Machine-learning estimates, not calculations

Q: What does ML-predicted r2SCAN+rVV10 give for Im-3m Fe(110) on Pm-3m BaZrO3(100) (remark: this method failed a lab check: work of separation)?
A: The separation work is 1.07 J m⁻².

Task: estimate the ML-predicted r2SCAN+rVV10 result for Sr(001) in contact with Co-terminated FeSi-structured CoSi(111) (remark: this method has passed no lab check, and failed one on pairs that react).
Answer: ideal work of separation (W<sub>sep</sub>) 1.95 J m⁻²

Task: estimate the ML-predicted r2SCAN+rVV10 result for Y(0001) on HfO2(001) (tetragonal zirconia structure) (remark: this method failed a lab check: a work of adhesion's change between two substrates).
Answer: ideal work of separation (W<sub>sep</sub>) 2.2 J m⁻²

Q: What does ML-predicted r2SCAN+rVV10 give for a rhombohedral Bi<sub>2</sub>Te<sub>3</sub>(0001)/trigonal Er<sub>2</sub>O<sub>2</sub>Se(0001) stack?
A: The separation work is 0.29 J m⁻².

Task: estimate the ML-predicted r2SCAN+rVV10 result for P-6m2 WC(10-10) on P42/mnm SnO2(101) (remark: this method failed a lab check: work of separation).
Answer: separation work 2.15 J m⁻²

Task: estimate the ML-predicted r2SCAN+rVV10 result for a hexagonal GaN(11-20)/pyroxene-type BiGaO<sub>3</sub>(010) stack.
Answer: separation work 0.73 J m⁻²

Q: What does ML-predicted r2SCAN+rVV10 give for a trigonal Ti<sub>2</sub>O(0001)/cubic Si(111) stack (remark: this method failed a lab check: work of separation)?
A: The separation work is 3.78 J m⁻².

Task: estimate the ML-predicted r2SCAN+rVV10 result for Re(0001) on KCl(110) (rock salt structure) (remark: this method failed a lab check: a work of adhesion's change between two substrates).
Answer: ideal work of separation (W<sub>sep</sub>) 0.45 J m⁻²